Estimated by a model fitted to DFT

Compound  Method  Remark  Result
NiAl(110)/LiF(100) junction  estimated r2SCAN+rVV10  this method failed a lab check: work of separation  ideal work of separation (W_sep) 0.41 J/m²
aluminium diboride-structured MgB2(10−11)/CuPd(110) interface  estimated r2SCAN+rVV10  this method has passed no lab check, and failed one on pairs that react  separation work 3.26 J/m²
FeP2(101)/ZnGeAs2(100) junction  estimated r2SCAN+rVV10  -  ideal work of separation (W_sep) 1.7 J/m²
AgScO2(11-20)/Ga2S3(010) junction  estimated r2SCAN+rVV10  -  ideal work of separation (W_sep) 1.03 J/m²
rhombohedral trifluoride-structured AlF3(11−20)/Sb(0001) interface  estimated r2SCAN+rVV10  this method failed a lab check: a work of adhesion's change between two substrates  separation work 0.23 J/m²
Ta5B6(010)/TbZn(100) junction  estimated r2SCAN+rVV10  -  ideal work of separation (W_sep) 4 J/m²
TiW(100) [bcc (100)]/BaAu2P4(001) junction  estimated r2SCAN+rVV10  this method failed a lab check: work of separation  ideal work of separation (W_sep) 4.26 J/m²
Pd7Se4(110)/Th(111) junction  estimated r2SCAN+rVV10  -  ideal work of separation (W_sep) 3.44 J/m²
cubic TaN(100)/PbTe(110) junction  estimated r2SCAN+rVV10  this method failed a lab check: work of separation  ideal work of separation (W_sep) 1.09 J/m²
ZnGeN2(010)/NaMgF3(010) junction  estimated r2SCAN+rVV10  -  ideal work of separation (W_sep) 1.33 J/m²
LaPd3(100)/Ga4GeO8(001) junction  estimated r2SCAN+rVV10  this method failed a lab check: work of separation  ideal work of separation (W_sep) 2.18 J/m²
HfMo2(111)/WSi2(110) junction  estimated r2SCAN+rVV10  -  ideal work of separation (W_sep) 4.89 J/m²
LaTe(100)/OsSi(100) junction  estimated r2SCAN+rVV10  this method failed a lab check: work of separation  ideal work of separation (W_sep) 2.96 J/m²
Cu(110)/Y4C5(100) junction  estimated r2SCAN+rVV10  -  ideal work of separation (W_sep) 1.96 J/m²
ZrTe(10-10)/cubic C(111) junction  estimated r2SCAN+rVV10  this method failed a lab check: work of separation  ideal work of separation (W_sep) 2.19 J/m²
Fe2B(001)/fcc Co(111) junction  estimated r2SCAN+rVV10  -  ideal work of separation (W_sep) 4.93 J/m²
Hf(0001)/Sb2Te(0001) junction  estimated r2SCAN+rVV10  -  ideal work of separation (W_sep) 1.87 J/m²
I4/mmm Pt2Si(112) on Fm-3m Yb(111)  estimated r2SCAN+rVV10  -  ideal work of separation (W_sep) 3.65 J/m²
Al(100)/VIr3(110) junction  estimated r2SCAN+rVV10  -  ideal work of separation (W_sep) 5.34 J/m²
WN(10-10)/LaAsTe(001) junction  estimated r2SCAN+rVV10  this method failed a lab check: work of separation  ideal work of separation (W_sep) 0.96 J/m²
Im-3m Nb(111) on P4/nmm BiOCl(001)  estimated r2SCAN+rVV10  this method failed a lab check: work of separation  ideal work of separation (W_sep) 1.1 J/m²
Fm-3m Pd(110) on Pm-3m Sr3BiN(110)  estimated r2SCAN+rVV10  this method failed a lab check: work of separation  ideal work of separation (W_sep) 2.34 J/m²
Pnma GeSe(100) on Fm-3m Li2Te(111)  estimated r2SCAN+rVV10  -  ideal work of separation (W_sep) 0.36 J/m²
I-4 Ni3P(110) on Fd-3m Ti2C(100)  estimated r2SCAN+rVV10  -  ideal work of separation (W_sep) 3.86 J/m²
Fe3Si(111)/NbP(001) junction  estimated r2SCAN+rVV10  -  ideal work of separation (W_sep) 4.67 J/m²
P63/mmc Cr2AlC(0001) on P63/mmc Hf(0001)  estimated r2SCAN+rVV10  -  ideal work of separation (W_sep) 4.96 J/m²
Ti(10-11)/InGa3N4(010) [wurtzite (11-20)] junction  estimated r2SCAN+rVV10  this method failed a lab check: work of separation  ideal work of separation (W_sep) 3.99 J/m²
Ag(100)/rhombohedral CuAlO2(01-12) junction  estimated r2SCAN+rVV10  this method failed a lab check: work of separation  ideal work of separation (W_sep) 0.95 J/m²
Ta2Ni(101)/NbAs(001) junction  estimated r2SCAN+rVV10  -  ideal work of separation (W_sep) 4.86 J/m²
Au(111)/CuInTe2(110) junction  estimated r2SCAN+rVV10  this method failed a lab check: work of separation  ideal work of separation (W_sep) 1.07 J/m²
NbAs(101)/Au(110) junction  estimated r2SCAN+rVV10  -  ideal work of separation (W_sep) 2.51 J/m²
YZn(111)/HfTe2(0001) junction  estimated r2SCAN+rVV10  -  ideal work of separation (W_sep) 1.29 J/m²